1. Ga3CoCu6Mo2O10 (C2): ML-r2SCAN+U lead of parallel spins over the best other order -28 meV per magnetic atom
2. Cs4MnF6 (R-3c): ML-r2SCAN+U lead of parallel spins over the best other order 0 meV per magnetic atom
3. U6CN2 (R-3m): ML-r2SCAN+D4 lead of parallel spins over the best other order -5 meV per magnetic atom
4. K12TlIr3F28 (Immm): ML-r²SCAN lead of parallel spins over the best other order 1 meV per magnetic atom
5. Rb4Fe16SnAsSe14 (Cm): ML-r²SCAN lead of parallel spins over the best other order -118 meV per magnetic atom
6. FrMnHP3O10 (C2): ML-r²SCAN lead of parallel spins over the best other order -2 meV per magnetic atom
7. CaMn11C6 (Cm): ML-r²SCAN lead of parallel spins over the best other order -75 meV per magnetic atom
8. UNiP2 (Cmcm): ML-r²SCAN lead of parallel spins over the best other order -26 meV per magnetic atom
9. Ir4FePt3 (I4/mmm): ML-r²SCAN lead of parallel spins over the best other order -26 meV per magnetic atom
10. CuAsO4 (Cmmm): ML-r²SCAN lead of parallel spins over the best other order -41 meV per magnetic atom
11. Yb4Ga3FePd3 (R-3m): ML-r²SCAN lead of parallel spins over the best other order -10 meV per magnetic atom
12. Sc2Nb3Mo9Al (Imma): ML-GGA-PBEsol lead of parallel spins over the best other order 0 meV per magnetic atom